ScPd₄Al₃ (R3̄m) | ML-r²SCAN | volume-normalized absorption cross section of a small nanosphere in water (400–700 nm) 24.0 μm²/μm³
CaY₄Al₈Ru (Pbam) | ML-r²SCAN | volume-normalized absorption cross section of a small nanosphere in water (400–700 nm) 14.2 μm²/μm³
Fe₆SnGa (Pm3̄) | ML-r²SCAN | volume-normalized absorption cross section of a small nanosphere in water (400–700 nm) 16.9 μm²/μm³
LaFeRhB₂ (F222) | ML-r²SCAN | volume-normalized absorption cross section of a small nanosphere in water (400–700 nm) 14.2 μm²/μm³
Sc₂NiPtCu₂In₂ (P4̄m2) | ML-r²SCAN | volume-normalized absorption cross section of a small nanosphere in water (400–700 nm) 20.4 μm²/μm³
Ca₃TaNb₂N₆ (C2/m) | ML-r²SCAN | volume-normalized absorption cross section of a small nanosphere in water (400–700 nm) 11.4 μm²/μm³
TiPt3Ir4 (R3) | ML-r²SCAN | volume-normalized absorption cross section of a small nanosphere in water (400–700 nm) 8.37 μm²/μm³
La₆Cu₂Ag (Immm) | ML-r²SCAN | volume-normalized absorption cross section of a small nanosphere in water (400–700 nm) 22.3 μm²/μm³
Sc₄Mg₃In (R3̄m) | ML-r²SCAN | volume-normalized absorption cross section of a small nanosphere in water (400–700 nm) 21.2 μm²/μm³
SrMgGaSn₃Ir₄ (P4̄m2) | ML-r²SCAN | volume-normalized absorption cross section of a small nanosphere in water (400–700 nm) 19.4 μm²/μm³
Mn₃Fe₁₂Cu₄Pt₆Au₃ (P6₃/mmc) | ML-r²SCAN | volume-normalized absorption cross section of a small nanosphere in water (400–700 nm) 15.4 μm²/μm³
Nb4CrNi2 (Cmcm) | ML-r²SCAN | volume-normalized absorption cross section of a small nanosphere in water (400–700 nm) 10.6 μm²/μm³
Nb₅Ga₃ (I4/mcm) | ML-r²SCAN | volume-normalized absorption cross section of a small nanosphere in water (400–700 nm) 12.1 μm²/μm³
Ca₃Sn₂Ge₄ (C2/m) | ML-r²SCAN | volume-normalized absorption cross section of a small nanosphere in water (400–700 nm) 9.3 μm²/μm³
Y₂RhCrAl₄ (Amm2) | ML-r²SCAN | volume-normalized absorption cross section of a small nanosphere in water (400–700 nm) 16.5 μm²/μm³
Ti₃Nb₉Co₄PtAu₃ (P2₁/m) | ML-r²SCAN | volume-normalized absorption cross section of a small nanosphere in water (400–700 nm) 11.2 μm²/μm³
Mg₂KBi (P4/mmm) | ML-r2SCAN+rVV10 | volume-normalized absorption cross section of a small nanosphere in water (400–700 nm) 14.8 μm²/μm³
CaMnPdSe₄ (Pmn2₁) | ML-r²SCAN | volume-normalized absorption cross section of a small nanosphere in water (400–700 nm) 17.5 μm²/μm³
Sr₂Ir₄AgSn₃ (P4̄m2) | ML-r²SCAN | volume-normalized absorption cross section of a small nanosphere in water (400–700 nm) 19.2 μm²/μm³
Ni₆LiGa₈ (R3̄) | ML-r²SCAN | volume-normalized absorption cross section of a small nanosphere in water (400–700 nm) 16.2 μm²/μm³
YPd₂Zn₅ (Immm) | ML-r²SCAN | volume-normalized absorption cross section of a small nanosphere in water (400–700 nm) 23.9 μm²/μm³
MoGa5In4 (P4/mmm) | ML-r²SCAN | volume-normalized absorption cross section of a small nanosphere in water (400–700 nm) 7.52 μm²/μm³
Ba8La7Pr (P-4m2) | ML-r²SCAN | volume-normalized absorption cross section of a small nanosphere in water (400–700 nm) 27.2 μm²/μm³
TiTaRu (Cmcm) | ML-r²SCAN | volume-normalized absorption cross section of a small nanosphere in water (400–700 nm) 8.74 μm²/μm³